Estimated by a model fitted to DFT

[ML-estimated r2SCAN+rVV10] film of PdCoO₂ (0001) [R3̄m] on TaB (001) [Cmcm]: separation work = 5.41 J/m²
[ML-estimated r2SCAN+rVV10] I4/mcm CoSn2(101) on Cmmm Nb5B6(010): separation work = 3.33 J/m²
[ML-estimated r2SCAN+rVV10] film of Cr₂AlC (0001) [P6₃/mmc] on SnNb₂O₆ (100) [C2/c] (remark: this method failed a lab check: work of separation): separation work = 1.52 J/m²
[ML-estimated r2SCAN+rVV10] film of K₃AuO (110) [Pm3̄m] on Sr₃SiO (100) [Pnma]: separation work = 1.35 J/m²
[ML-estimated r2SCAN+rVV10] film of InGaO₃ (112̄0) [P6₃/mmc] on InGaP₂ (100) [P4̄m2] [zincblende (110)]: separation work = 1.18 J/m²
[ML-estimated r2SCAN+rVV10] Sr (001)–CaZrO₃ (001) interface (remark: this method failed a lab check: a work of adhesion's change between two substrates): ideal work of separation (W_sep) = 0.77 J/m²
[ML-estimated r2SCAN+rVV10] Pm-3m LaPd3(111) on P63/mmc Sc2O2S(0001) (remark: this method failed a lab check: work of separation): separation work = 1.06 J/m²
[ML-estimated r2SCAN+rVV10] film of W (110) [Im3̄m] on Pt₂Si₃ (0001) [P6₃/mmc]: separation work = 3.97 J/m²
[ML-estimated r2SCAN+rVV10] film of NdPt₂ (110) [Fd3̄m] on Nb₅Se₄ (100) [I4/m]: separation work = 1.38 J/m²
[ML-estimated r2SCAN+rVV10] film of PdHg (110) [P4/mmm] on Pd₅B₂ (100) [C2/c]: separation work = 2.46 J/m²
[ML-estimated r2SCAN+rVV10] P4/mmm BaNb7O9(001) on Pnma YF3(010) (remark: this method failed a lab check: work of separation): separation work = 0.79 J/m²
[ML-estimated r2SCAN+rVV10] film of WSi₂ (001) [I4/mmm] on WP₂ (010) [Cmc2₁]: separation work = 2.67 J/m²
[ML-estimated r2SCAN+rVV10] Fm-3m Be2C(111) on Pm-3m TlCl(110): separation work = 0.48 J/m²
[ML-estimated r2SCAN+rVV10] film of Sc₃InN (110) [Pm3̄m] on BeSe (110) [F4̄3m] (remark: this method failed a lab check: work of separation): separation work = 1.07 J/m²
[ML-estimated r2SCAN+rVV10] Fm-3m LaMg3(110) on P63/mmc Er(0001): separation work = 2 J/m²
[ML-estimated r2SCAN+rVV10] film of NaI (110) [Fm3̄m] on LiBr (100) [Fm3̄m]: separation work = 0.23 J/m²
[ML-estimated r2SCAN+rVV10] film of Pt₃Si (111̄) [C2/m] on LaAlO₃ (0001) [R3̄c] (remark: this method failed a lab check: work of separation): separation work = 1.33 J/m²
[ML-estimated r2SCAN+rVV10] film of BiNbO₄ (010) [Pnna] on ZnSe (110) [F4̄3m]: separation work = 0.44 J/m²
[ML-estimated r2SCAN+rVV10] Pt (001)–Ti₂N (101) interface (remark: this method has passed no lab check, and failed one on pairs that react): ideal work of separation (W_sep) = 4.68 J/m²
[ML-estimated r2SCAN+rVV10] film of ZrTe₂ (0001) [P3̄m1] on CaSnF₆ (011̄2) [R3̄] (remark: this method failed a lab check: work of separation): separation work = 0.15 J/m²
[ML-estimated r2SCAN+rVV10] film of SrSnO₃ (010) [Pnma] on MgAl₂O₄ (100) [Fd3̄m]: separation work = 2.49 J/m²
[ML-estimated r2SCAN+rVV10] film of Zr₅Al₃C (0001) [P6₃/mcm] on YSF (0001) [P6₃/mmc] (remark: this method failed a lab check: work of separation): separation work = 1.44 J/m²
[ML-estimated r2SCAN+rVV10] film of Nb₃Pt (100) [Pm3̄n] on Cu (111) [Fm3̄m]: separation work = 3.78 J/m²
[ML-estimated r2SCAN+rVV10] P63/mmc Ti2AlN(0001) on Fd-3m HfMo2(110): separation work = 4.32 J/m²